# Machine-learning estimates for real and hypothetical materials (not first-principles results)

ML-r²SCAN+rVV10 run on C4H10CdTa6OS2 (P2/c) finished: hole mass = 1.18 m_e
ML-r²SCAN+rVV10 run on amorphous Si23.4La7.4Ca6.3O59.7N3.1 (remark: a learned potential made the glass) finished: formation energy = -3.13 eV/atom
ML-HSE06 with spin–orbit coupling run on In0.9375Al0.0625As0.875Sb0.125/Al0.125Ga0.875Sb on GaSb(001) (remark: this method failed a lab check) finished: hole barrier from the first layer into the second = -0.42 eV
ML-r²SCAN run on Cu1 Ge4 La2 Ni3 (P-4m2) finished: bulk modulus = 117 GPa
ML-HSE06 with spin–orbit coupling run on In0.75Al0.1875Ga0.0625As0.75Sb0.25/InAs heterojunction (substrate: InAs(110)) (remark: this method failed a lab check) finished: electron barrier from the first layer into the second = -0.31 eV
ML-r²SCAN+rVV10 run on amorphous tantalum scandium bismuth oxide (Ta0.54Sc0.32Bi0.14O2.04) (remark: a learned potential made the glass) finished: Young's modulus = 98 GPa
ML-HSE06 with spin–orbit coupling run on Si/Sn0.46875Ge0.53125 heterojunction (substrate: Si0.25Ge0.75(001)) (remark: this method failed a lab check) finished: hole barrier from the first layer into the second = -1.02 eV
ML-RPBE run on Fe2 Ge2 La1 (I4/mmm), (001) facet finished: adsorption energy of H by RPBE = -0.05 eV